Machine-learning estimates, not calculations

formula, space group, system, theory, remark, result
magnesium oxide (MgO), -, oxygen vacancy complexed with tellurium replacing oxygen, ML-HSE, shallow levels aren't counted, trap level E_t − E_v (+2/+1) 3 eV
alpha-alumina, R-3c, chromium interstitial complexed with sodium replacing aluminum, estimated HSE, -, binding energy of the complex (positive means attraction) for Na_Al[-1] + Cr_i[+3] → (Na_Al-Cr_i)[+2] 2.44 eV
cubic calcium fluoride (CaF2), Fm-3m, fluorine interstitial complexed with nitrogen replacing fluorine, estimated HSE, shallow levels aren't counted, trap level E_t − E_v (+4/+3) 0.1 eV
anatase titanium dioxide, -, "oxygen-vacancy-assisted migration of oxygen-site chlorine, q = +1", ML-estimated r²SCAN, -, migration barrier 2.67 eV
silicon (Si), -, beryllium interstitial complexed with substitutional bismuth, ML-HSE, -, binding energy of the complex (positive means attraction) for neutral pair from neutral constituents 0.46 eV
zinc oxide (ZnO), -, zinc vacancy complexed with silver replacing zinc, ML-HSE, shallow levels aren't counted, trap level E_t − E_v (-2/-3) 2.46 eV
monoclinic HfO2, P21/c, La on Hf's site next to Li on Hf's site, estimated HSE, -, binding energy of the complex (positive means attraction) for Fermi level at the host's own trapped hole's level 0.97 eV
zinc-blende ZnS, F-43m, interstitial K next to interstitial Ni, surrogate HSE, -, binding energy of the complex (positive means attraction) for neutral pair from neutral constituents 0.19 eV